A fitted model's guesses (not simulated directly):

When Sc8Ru2Ir (Imm2) is calculated with ML-r²SCAN, the plasma frequency ω_p is 1.91 eV.
We ran ML-r2SCAN with HSE06 band edges on K substituting for Ba in Ba2InO3F (#129) (under the most favorable growth conditions for the defect) (remark: further charges may be stable) and found that its defect formation energy with E_F halfway between the VBM and CBM is -0.18 eV.
When a crystalline V3HfC4 gate on amorphous HfSiO4, interfacial oxygen 7 nm⁻² is calculated with ML-r²SCAN (remark: a learned potential made the glass; this method failed a lab check), the WF_eff is 4.48 eV.
When the (001) surface plane of La2Pd4Zn3Sn (#115) is calculated with ML-r²SCAN, the WF is 3.44 eV.